Estimates, from a fitted model

For each compound: ML-estimated resistivity [μΩ cm]; ML-estimated Young's modulus [GPa]; ML-estimated average atomic volume [Å³]; ML-estimated enthalpy of formation ΔH_f [eV/at.]; ML-estimated total thermal conductivity [W/(m K)]
CeFeIn5: 42.6 95 23 -0.29 18.8
ScMn2Si: 151 182 14.9 -0.54 7.6
Pr3Si2Sb: 135 105 26 -1.01 6.3
Fe2Sb: 179 84 15.4 0.02 7.0
MnCd: 34.0 78 18.1 -0.01 25.7
Dy2BC2: 59 164 14.3 -0.63 18.6
Y2In5Rh3 (Ibam): 55 112 20 -0.65 15.3
RbNi1.2Co0.8Se2: 156 43.7 22 -0.62 3.48
BaTm3CuBi3Sb: 98 77 29 -0.89 1.27
LuFe3B2: 97 245 11.3 -0.41 14.5
Al5Pd6: 18.3 169 14.4 -0.88 44.1
Co3Te2: 191 80 17.3 -0.14 5.8
Ca10VP5: 131 62 27 -0.96 1.93
Ni2Ge2O: 38.4 113 13.2 -0.64 22.1
Nb0.3Cr0.7C0.964: 108 412 9.4 -0.28 19.1